Machine-learning estimates for real and hypothetical materials (not first-principles results)

According to ML-r2SCAN, from the Fermi surface, Bi₂TiAlO₆ (P6₃/mcm) has a mean plasma frequency of 2.51 eV.
According to ML-r2SCAN, a neutral iron vacancy (VFe) in Fe₄AgSc (F-43m) (Fe-rich conditions) has a formation energy of 1.50 eV.
At the ML-r2SCAN+D4 level, the La₆OHAs₅Br (001) surface (P2/m) shows a surface energy of 0.33 J/m2.
According to ML-r2SCAN+rVV10, amorphous Si96Fe4 oxide (remark: a learned potential made the glass) has a Young's modulus of 68 GPa.
According to ML-r2SCAN, Pt3Sn on CdTe(001) has an interface energy of 0.67 J/m².
According to ML-HSE06, MnFr₂F₆ (Fm-3m) has a predicted band gap of 5.51 eV.
According to ML-r2SCAN+rVV10, Hg₄Sn₃V₃Te₁₃Se₃ (R3m) has a predicted band gap of 0.00 eV.
At the ML-r2SCAN+rVV10 level, Cs4LiTl2IrSe2Cl14 (P-1) shows a mean electron effective mass of 2.62 m_e.
According to ML-r2SCAN, Ba2O(SO4) (I4/mcm) has a mean electron effective mass of 0.70 m_e.
At the ML-r2SCAN+U level, ZnCFe₄O₈ (F-43m) shows a formation energy of -1.49 eV/atom.
At the ML-r2SCAN+U+rVV10 level, GaNaSi₂O₆ clinopyroxene shows a formation energy of -2.77 eV/atom.
At the ML-r2SCAN+rVV10 with HSE06 band edges level, ML SnS₂ in contact with Zr (0001) (remark: this method failed a lab check) shows an electron barrier of 1.10 eV.
According to ML-r2SCAN+rVV10 with HSE06 band edges, monolayer MoSe2 on Cr(110) (remark: this method failed a lab check) has an electron barrier of 0.81 eV.
According to ML-r2SCAN, Ag3Ir on amorphous ZrO2 (remark: a learned potential made the glass) has a unrelaxed work of separation of 0.59 J/m².
At the ML-r2SCAN level, the Pd₂Si/ZnSe (001) interface shows an interface energy of 1.22 J/m².
According to ML-r2SCAN+rVV10, the interface between Rh (001) and TaB (111) (CrB type) (remark: this method failed a lab check) has a work of separation of 5.53 J/m².
According to ML-r2SCAN, TlZnGaSe4 (P-6m2) has a mean lattice thermal conductivity with one isotope of each element at 300 K by the Boltzmann equation in r2SCAN of 2.10 W/(m K).
According to ML-r2SCAN, Ni₄SrSi₂ (I4/mcm) has a formation energy of -0.46 eV/atom.
According to ML-r2SCAN, quasi-harmonic to first order, Ga₂Ta₃Sn (Fmm2) has a mean linear thermal expansion at 300 K by r2SCAN of 8.2 10⁻⁶/K.
According to ML-r2SCAN with HSE06 band edges, a selenium-for-nitrogen substitution (SeN) in Al₅C₃N (P6₃/mmc) (defect formation energy minimized over growth conditions) (remark: further charges may be stable) has a formation energy with Fermi level in mid gap of 1.97 eV.
At the ML-HSE06 level, AlAgCaF₆ (P-31c) shows a predicted band gap of 5.09 eV.
At the ML-r2SCAN level, the AgGeAsS (001) surface (P-1) shows an ionization energy of 5.21 eV.
At the ML-r2SCAN with HSE06 band edges level, a fluorine-for-arsenic substitution (FAs) in holmium orthoarsenate (I4₁/amd) (remark: further charges may be stable; 4f levels left out) shows a transition level above valence band (0/-1) of 3.43 eV.
At the ML-r2SCAN with hybrid band edges level, an amorphous Zr₀.₆Si₀.₄O₁.₇₁N₀.₁₉/InGaP₂ stack (remark: a learned potential made the glass; this method failed a lab check) shows an electron barrier of 1.94 eV.
According to ML-r2SCAN+rVV10, amorphous silicon-tellurium-sulfur (14 at.% Si, 43 at.% Te and 43 at.% S) (remark: a learned potential made the glass) has a density of 3.85 g/cm³.
At the ML model of a learned potential level, amorphous Si67La13V13Ti7 oxide shows a density of 2.95 g/cm³.
According to ML-r2SCAN+rVV10, the NdNaP₂S₇ (010) surface (P2₁/c) (from the bulk band edges) (remark: 4f levels left out) has an ionization energy of 6.23 eV.
According to ML-HSE06, an interstitial lithium atom (Liᵢ) in SiPb₃O₈ (Immm) (remark: further charges may be stable) has a transition level above valence band (+1/0) of 1.06 eV.
At the ML-r2SCAN level, the VMo₆Ge (201) surface (Pm-3) shows a surface energy of 2.92 J/m2.
According to ML-r2SCAN+U+rVV10, Fe₂O₁₃N₄ (C2/c) has a bulk modulus of 19.9 GPa.
At the ML-HSE06 + SOC level, InP/In0.875Ga0.125As on In0.1875Al0.8125As(001) (remark: this method failed a lab check) shows an electron barrier from the first layer into the second of -0.45 eV.
At the ML-r2SCAN and r2SCAN+rVV10 level, MgBe2Ga3Hg6Te12 (Imma) shows a static dielectric constant of 17.0.